ML-r²SCAN gives Y₆Al₂SiTe₁₄ in P3, #143 a magnitude of dh of 14.14 pC/N.
ML-r²SCAN gives RaZn₃ScGaO₇ in P6₃mc, #186 a magnitude of dh of 1.13 pC/N.
ML-r²SCAN gives Ti3Pd4Bi2Sb2 in I-42m a magnitude of dh of 0.02 pC/N.
ML-r²SCAN gives Ga₅Dy₁₁O₂₄ in P1, #1 a magnitude of dh of 0.57 pC/N.
ML-r²SCAN gives Ta₂Ni₂InSb in C2, #5 a magnitude of dh of 0.21 pC/N.
ML-r²SCAN predicts that HgAl4As4S in R3m has a magnitude of dh of 0.47 pC/N.
ML-r2SCAN+rVV10 and r2SCAN gives SrGd₂Ta₂O₉ in Cmc2₁, #36 a magnitude of dh of 4.71 pC/N.
ML-r²SCAN gives AgVIn₂S₄ in I4̄2m, #121 a magnitude of dh of 0.42 pC/N.